Crystal  Theory  Remark  Formation energy [eV/atom]
melt-quenched amorphous Ta–Ge–Se (29 at.% Ta, 17 at.% Ge and 54 at.% Se)  ML-r2SCAN+rVV10  a learned potential made the glass  -0.60
amorphous Si79Ge15Ca6 oxide  ML-r2SCAN+rVV10  a learned potential made the glass  -2.80
melt-quenched amorphous hafnium indium bismuth oxide (In/(Hf+In+Bi) = 0.3, Bi/(Hf+In+Bi) = 0.17)  ML-r2SCAN+rVV10  a learned potential made the glass  -2.86
melt-quenched amorphous Ge–As–Sb–S (12 at.% Ge, 5 at.% As, 21 at.% Sb and 62 at.% S)  ML-r2SCAN+rVV10  a learned potential made the glass  -0.21
a-Co–Ta–B (69 at.% Co, 8 at.% Ta and 23 at.% B)  ML-r2SCAN  a learned potential made the glass  -0.02
melt-quenched amorphous silicon aluminum zirconium oxide (Al/(Si+Al+Zr) = 0.11, Zr/(Si+Al+Zr) = 0.06)  ML-r2SCAN+rVV10  a learned potential made the glass  -3.01
melt-quenched amorphous SiAlYBON (15.3 at.% Si, 12.3 at.% Al, 11.1 at.% Y, 3.8 at.% B, 29.3 at.% O and 28.1 at.% N)  ML-r2SCAN+rVV10  a learned potential made the glass  -2.29
melt-quenched amorphous lutetium zirconium oxide (Zr/(Lu+Zr) = 0.12)  ML-r2SCAN+rVV10  a learned potential made the glass  -3.71
amorphous Ga54Fe46 oxynitride with 88% N  ML-r2SCAN+rVV10  a learned potential made the glass  -0.52
melt-quenched amorphous B0.769C0.231:H (35 at.% H, density 1.297 g/cm³)  ML-r2SCAN+rVV10  a learned potential made the glass  0.08
melt-quenched amorphous AlSiBaON (28.3 at.% Al, 9.4 at.% Si, 9.4 at.% Ba, 17.5 at.% O and 35.4 at.% N)  ML-r2SCAN+rVV10  a learned potential made the glass  -1.89
melt-quenched amorphous As–P–Se (8 at.% As, 31 at.% P and 61 at.% Se)  ML-r2SCAN+rVV10  a learned potential made the glass  0.00